{"compound": "Fm-3m Ag(100) on P4/nmm AgLaOS(102), fit 2", "method": "ML-r2SCAN+rVV10 with HSE06 band edges", "remark": "this method failed a lab check", "φBn [eV]": 1.1}
{"compound": "tetragonal Ba2ZrO4(001) on a vacancy-ordered double perovskite Cs2ZrCl6(111) substrate", "method": "ML-r2SCAN+rVV10 with HSE06 band edges", "valence band offset (film relative to the substrate) [eV]": 2.9}